Compound & Space group & Method & Electron polaron effective mass [m₀] \\
\hline
Nd3WO6(AlO3) & P63 & ML-r²SCAN & 10 \\